Estimates from a network trained on simulations for possibly hypothetical materials

junction between Si₁₋ₓGeₓ (x = 0.875) and Si₁₋ₓGeₓ (x = 0.03125), pseudomorphic on Si₀.₅Ge₀.₅(001) by ML-HSE06 with spin–orbit coupling (remark: this method failed a lab check) -> electron barrier from the first layer into the second -0.62 eV
junction between Al₀.₅Ga₀.₅As₀.₆₂₅P₀.₃₇₅ and InP, pseudomorphic on ZnTe(001) by ML-HSE06 with spin–orbit coupling (remark: this method failed a lab check) -> electron barrier from the first layer into the second -0.23 eV